# Estimates from a network trained on simulations (not first-principles results)

When Hg₃CoFe₈O₁₆ (P1̄, no. 2) is calculated with ML-HSE06, the optical dielectric constant is 5.36. We ran ML-HSE06 on Rb2Sn2S5 (C2/c) and found that its estimated energy band gap is 2.58 eV. We ran ML-r2SCAN+rVV10 with HSE06 band edges on monolayer HfSe2 on Cu3Au(111) (remark: this method failed a lab check) and found that its ΦBn is 0.19 eV. When c-BN (110) with an Ag₃Sb overlayer is calculated with ML-r2SCAN with HSE06 band edges (remark: this method failed a lab check), the ΦBn is 2.23 eV.